Surrogate-model predictions

monoclinic MoO$_{2}$(10$\bar{1}$)/monoclinic MgV$_{2}$O$_{6}$(001) stack by ML-estimated r2SCAN+rVV10 (remark: this method failed a lab check: work of separation) => work per unit area to separate the interface into two free surfaces 0.37 J/m²
tetragonal Li$_{2}$CN$_{2}$(101)/rhombohedral BaNiF$_{6}$(11$\bar{2}$0) stack by ML-estimated r2SCAN+rVV10 => work per unit area to separate the interface into two free surfaces 0.76 J/m²
orthorhombic Cu$_{3}$Ge(100)/tetragonal SrMoO$_{4}$(101) stack by ML-estimated r2SCAN+rVV10 (remark: this method failed a lab check: work of separation) => work per unit area to separate the interface into two free surfaces 0.48 J/m²
cubic YH$_{2}$(111)/orthorhombic Ag$_{3}$PS$_{4}$(010) stack by ML-estimated r2SCAN+rVV10 (remark: this method failed a lab check: work of separation) => work per unit area to separate the interface into two free surfaces 1.72 J/m²
Rh(001) on IrSi(011) (MnP structure) by ML-estimated r2SCAN+rVV10 (remark: this method has passed no lab check, and failed one on pairs that react) => reversible work per unit area to separate the interface into two free surfaces 4.23 J/m²
hexagonal Ru(0001)/rhombohedral AgInO$_{2}$(01$\bar{1}$2) stack by ML-estimated r2SCAN+rVV10 (remark: this method failed a lab check: work of separation) => work per unit area to separate the interface into two free surfaces 1.94 J/m²
hexagonal Hf(0001)/antifluorite Ir$_{2}$P(110) stack by ML-estimated r2SCAN+rVV10 => work per unit area to separate the interface into two free surfaces 5.46 J/m²
Cmcm ScSi(010) on P4/mmm CuAu(110) by ML-estimated r2SCAN+rVV10 => work per unit area to separate the interface into two free surfaces 2.49 J/m²
Pnma SrZrO3(001) on F-43m ZnSe(110) by ML-estimated r2SCAN+rVV10 => work per unit area to separate the interface into two free surfaces 1.04 J/m²
marcasite-type CuSe$_{2}$(001)/orthorhombic CaTi$_{2}$O$_{4}$(001) stack by ML-estimated r2SCAN+rVV10 => work per unit area to separate the interface into two free surfaces 1.81 J/m²
Ni(111) coating on ZrSiO$_{4}$(100) (zircon type) by ML-estimated r2SCAN+rVV10 (remark: this method failed a lab check: a work of adhesion's change between two substrates) => reversible work per unit area to separate the interface into two free surfaces 1.14 J/m²
tetragonal Ti$_{5}$Se$_{4}$(100)/cubic CsH(100) stack by ML-estimated r2SCAN+rVV10 (remark: this method failed a lab check: work of separation) => work per unit area to separate the interface into two free surfaces 0.49 J/m²
monoclinic TiO(001)/rhombohedral CuAlO$_{2}$(01$\bar{1}$2) stack by ML-estimated r2SCAN+rVV10 (remark: this method failed a lab check: work of separation) => work per unit area to separate the interface into two free surfaces 1.18 J/m²
Pb(111) coating on TaN-ended TaN(0001) (ε-TaN structure) by ML-estimated r2SCAN+rVV10 (remark: this method has passed no lab check, and failed one on pairs that react) => reversible work per unit area to separate the interface into two free surfaces 1.08 J/m²
tetragonal CoGa$_{3}$(100)/cubic ThN(111) stack by ML-estimated r2SCAN+rVV10 => work per unit area to separate the interface into two free surfaces 3.03 J/m²
β-Ta$_{2}$N(0001)/hexagonal NiSb(0001) stack by ML-estimated r2SCAN+rVV10 => work per unit area to separate the interface into two free surfaces 4.45 J/m²
monoclinic BaBiO$_{3}$(10$\bar{1}$)/trigonal Te(10$\bar{1}$0) stack by ML-estimated r2SCAN+rVV10 => work per unit area to separate the interface into two free surfaces 0.7 J/m²
cubic LaTe(100)/cubic Mg$_{2}$Ge(110) stack by ML-estimated r2SCAN+rVV10 (remark: this method failed a lab check: work of separation) => work per unit area to separate the interface into two free surfaces 0.87 J/m²
Ir4Si5 (10-1) on top of barium hexafluorostannate (11-20) by ML-estimated r2SCAN+rVV10 (remark: this method failed a lab check: work of separation) => work per unit area to separate the interface into two free surfaces 0.51 J/m²
P63/mmc Sc2O2S(0001) on R3m GeTe(11-20) by ML-estimated r2SCAN+rVV10 => work per unit area to separate the interface into two free surfaces 0.32 J/m²
tetragonal CdSnAs$_{2}$(110)/orthorhombic ThSe$_{2}$(101) stack by ML-estimated r2SCAN+rVV10 => work per unit area to separate the interface into two free surfaces 0.63 J/m²
TiSi$_{2}$(021) (Cmcm)/hexagonal Zn(0001) stack by ML-estimated r2SCAN+rVV10 => work per unit area to separate the interface into two free surfaces 1.55 J/m²
hexagonal Mg(10$\bar{1}$0)/orthorhombic Pd$_{7}$Se$_{4}$(110) stack by ML-estimated r2SCAN+rVV10 => work per unit area to separate the interface into two free surfaces 2.73 J/m²
tetragonal BaMoO$_{4}$(001)/defect chalcopyrite ZnIn$_{2}$Se$_{4}$(100) stack by ML-estimated r2SCAN+rVV10 => work per unit area to separate the interface into two free surfaces 0.24 J/m²
cubic Fe(100)/tetragonal KGa$_{3}$(112) stack by ML-estimated r2SCAN+rVV10 (remark: this method failed a lab check: work of separation) => work per unit area to separate the interface into two free surfaces 2.28 J/m²
I4/mcm Ta2Ni(101) on R-3m NaN3(11-20) by ML-estimated r2SCAN+rVV10 (remark: this method failed a lab check: work of separation) => work per unit area to separate the interface into two free surfaces 0.89 J/m²
orthorhombic Cu$_{3}$Sn(021)/hexagonal LaGa$_{2}$(0001) stack by ML-estimated r2SCAN+rVV10 => work per unit area to separate the interface into two free surfaces 2.36 J/m²
F-43m AlAs(110) on Fd-3m Si(111) by ML-estimated r2SCAN+rVV10 => work per unit area to separate the interface into two free surfaces 1.74 J/m²
η′-Cu$_{6}$Sn$_{5}$(110)/orthorhombic SrCaSi(001) stack by ML-estimated r2SCAN+rVV10 (remark: this method failed a lab check: work of separation) => work per unit area to separate the interface into two free surfaces 1.68 J/m²
face-centered cubic Ni(100)/cubic BeS(110) stack by ML-estimated r2SCAN+rVV10 (remark: this method failed a lab check: work of separation) => work per unit area to separate the interface into two free surfaces 1.72 J/m²
L12 VIr$_{3}$(111)/rhombohedral Sr$_{2}$NBr(0001) stack by ML-estimated r2SCAN+rVV10 (remark: this method failed a lab check: work of separation) => work per unit area to separate the interface into two free surfaces 0.4 J/m²
cubic TaC(100)/monoclinic As$_{2}$Te$_{3}$(001) stack by ML-estimated r2SCAN+rVV10 (remark: this method failed a lab check: work of separation) => work per unit area to separate the interface into two free surfaces 0.94 J/m²